Learned estimates of DFT results for possibly hypothetical materials (not first-principles results):

amorphous (La2O3)0.504(MgO)0.496 was studied in an ML model of a learned potential, where its density equals 5.3 g/cc.

amorphous Si0.95Sc0.05O1.27N0.47 was studied in ML-DFT-r2SCAN (remark: a learned potential made the glass), where its formation energy E_f equals -2.3 eV per atom.

Within ML-r2SCAN+U, the (11-21) surface plane of Ba3Sn3Si2O13 (space group P-62m) (from the bulk band edges) is found to have an IP of 6.6 eV.

Within ML-DFT-r2SCAN, a-ZrO2 with an iron monoantimonide metal gate (remark: a learned potential made the glass; this method failed a lab check) is found to have a Φm,eff of 4.6 eV.

CuScGaTiO6 (space group P-1) was studied in ML-DFT-r2SCAN, where its B0 equals 153 GPa.

Within ML-DFT-r2SCAN, the (20-21) surface plane of Pd2HfAu (space group P6_3/mmc) is found to have a vacuum work function of 4.4 eV.

Within ML-DFT-r2SCAN, amorphous Si56La37Ta7 oxynitride with 14% N (remark: a learned potential made the glass) is found to have a formation energy E_f of -3.0 eV per atom.

Within ML-DFT-r2SCAN, the (110) surface plane of Nb3W (space group Pm-3n) is found to have a vacuum work function of 3.9 eV.